Estimates from a network trained on simulations for materials that may not exist (not calculations):

- Tl3AsO4 (P6_3): ML-DFT (r2SCAN) largest longitudinal piezoelectric charge coefficient 13.2 pC/N
- (331)-oriented DyAs surface (Fm-3m): ML-DFT (r2SCAN) tensile surface stress τ averaged over in-plane directions 0.76 N/m
- Na(110)/KCl(110) interface: ML-r²SCAN+rVV10 (remark: this method failed a lab check) contact angle θ 93 deg
- Rb2S2 (P-62m): ML-r²SCAN+rVV10 slope of Eg versus pressure 28 meV/GPa